1. orthorhombic La$_4$Hf$_3$In$_4$Cu$_3$Pd$_6$ [Pmm2]: ML-r²SCAN interband ε2 (1.25 eV) 26.9
2. hexagonal Sn$_3$CoGa$_{12}$ [P6$_3$/mmc]: ML-r²SCAN interband ε2 (1.25 eV) 70
3. hexagonal Sr$_5$Ga$_3$ [P6$_3$/mcm]: ML-r²SCAN interband ε2 (1.25 eV) 21.9
4. hexagonal NbNi$_5$ [P6/mmm]: ML-r²SCAN interband ε2 (1.25 eV) 52.0
5. orthorhombic ScPt$_2$Si [Pmc2$_1$]: ML-r²SCAN interband ε2 (1.25 eV) 19.0
6. Mo4CuGa5 [P4/m]: ML-r²SCAN interband ε2 (1.25 eV) 30.5
7. Ca2Pt4Si3Ge [P-4m2]: ML-r²SCAN interband ε2 (1.25 eV) 29.7
8. tetragonal Zr$_2$AuAl [P4/mmm]: ML-r²SCAN interband ε2 (1.25 eV) 26.1